Estimates, from a fitted model

# ML-estimated formation enthalpy [eV/atom]; ML-estimated Young's modulus [GPa]
Fe2TeO2 [I4/mmm]: -1.09 90
FeLu2ClO4: -2.96 130
Li4Mg3Si2N6: -1.12 190
Ga6Ba: -0.32 80
NbGdSr2O6: -3.37 170
BiAg3: 0.03 55
GeWO4: -1.97 240
AlAgH2CO5: -1.67 70